Surrogate-model predictions

Within ML-r2SCAN+rVV10, the Pd$_{7}$Se$_{4}$(110) (P2$_{1}$2$_{1}$2)/cadmium silicon arsenide (110) (I$\bar{4}$2d) interface (remark: this method failed a lab check: work of separation) is found to have a work per unit area to separate the interface into two free surfaces of 1.61 J m⁻².
P6/mmm YbSi2(11-21) on Pnma PtGe(001) was studied in ML-r2SCAN+rVV10, where its work per unit area to separate the interface into two free surfaces equals 2.09 J m⁻².
Within ML-r2SCAN+rVV10, P63/mmc PtSn(10-11) on I41md TaP(001) is found to have a work per unit area to separate the interface into two free surfaces of 3.89 J m⁻².
Within ML-r2SCAN+rVV10, Pm-3m LuPd(110) on P63/mmc Be(0001) is found to have a work per unit area to separate the interface into two free surfaces of 2.88 J m⁻².
Within ML-r2SCAN+rVV10, the MgPdF$_{6}$(01$\bar{1}$2) (R$\bar{3}$)/tellurium dioxide (100) (P4$_{1}$2$_{1}$2) interface is found to have a work per unit area to separate the interface into two free surfaces of 0.36 J m⁻².
Within ML-r2SCAN+rVV10, I4/mmm ZrAl3(001) on P-4m2 AlInAs2(100) [zincblende (110)] (remark: this method failed a lab check: work of separation) is found to have a work per unit area to separate the interface into two free surfaces of 1.43 J m⁻².
the SrNbO$_{3}$(100) (Pnma)/iridium(100) (Fm$\bar{3}$m) interface was studied in ML-r2SCAN+rVV10, where its work per unit area to separate the interface into two free surfaces equals 3.76 J m⁻².
Within ML-r2SCAN+rVV10, the tantalum monoboride (010) (Cmcm)/Ag$_{2}$BaGeS$_{4}$(110) (I$\bar{4}$2m) interface (remark: this method failed a lab check: work of separation) is found to have a work per unit area to separate the interface into two free surfaces of 2.36 J m⁻².